Machine-learning estimates, not calculations

We ran estimated r²SCAN+rVV10 on Pnma NdRhO3(100) on I4/m Ga2Te5(101) and found that its interface separation energy is 1.25 J/m^2. We ran estimated r²SCAN+rVV10 on a film of C15 NdMg2(111) on C15 ZrW2(110) and found that its interface separation energy is 3.22 J/m^2. When P21212 Pd7Se4(100) on Pm-3m Cu3Au(100) is calculated with estimated r²SCAN+rVV10, the interface separation energy is 2.87 J/m^2. We ran estimated r²SCAN+rVV10 on a film of cubic YbHg(110) on α-GaGeTe(0001) (remark: this method failed a lab check: work of separation) and found that its interface separation energy is 0.93 J/m^2. We ran estimated r²SCAN+rVV10 on a film of orthorhombic Ir2Si(001) on tetragonal AgGaS2(101) (remark: this method failed a lab check: work of separation) and found that its interface separation energy is 1.79 J/m^2. We ran estimated r²SCAN+rVV10 on P4/mbm YB4(001) on Pna21 ZnSiN2(010) (remark: this method failed a lab check: work of separation) and found that its interface separation energy is 2.94 J/m^2. When a film of trigonal GeO2(10-10) on α-BiTaO4(010) is calculated with estimated r²SCAN+rVV10, the interface separation energy is 1.19 J/m^2. When a film of B27-TiB(101) on bcc Ta(110) is calculated with estimated r²SCAN+rVV10, the interface separation energy is 4.52 J/m^2. When R-3 Pd20Te7(11-20) on Pnma Ni2Si(100) is calculated with estimated r²SCAN+rVV10, the interface separation energy is 3.12 J/m^2. We ran estimated r²SCAN+rVV10 on a film of tetragonal Fe2B(001) on AlB2-type ThNi2(0001) and found that its interface separation energy is 5.35 J/m^2. We ran estimated r²SCAN+rVV10 on Imm2 Cu2SnTe3(010) on Pnma LaLuO3(100) (remark: this method failed a lab check: work of separation) and found that its interface separation energy is 0.94 J/m^2. We ran estimated r²SCAN+rVV10 on a film of tetragonal WB(001) on cubic LaSe(100) and found that its interface separation energy is 2.08 J/m^2. When a film of rhombohedral Bi(0001) on rhombohedral RbYS2(0001) is calculated with estimated r²SCAN+rVV10 (remark: this method failed a lab check: work of separation), the interface separation energy is 0.21 J/m^2. When a film of cubic ScPt3(100) on trigonal La2O2S(01-11) is calculated with estimated r²SCAN+rVV10 (remark: this method failed a lab check: work of separation), the interface separation energy is 1.55 J/m^2. When a film of orthorhombic InPO4(011) on orthorhombic Ta3I7(001) is calculated with estimated r²SCAN+rVV10, the interface separation energy is 0.17 J/m^2. When Al(111) in contact with YSi(111) is calculated with estimated r²SCAN+rVV10 (remark: this method has passed no lab check, and failed one on pairs that react), the work of interfacial separation per unit area is 1.74 J/m^2.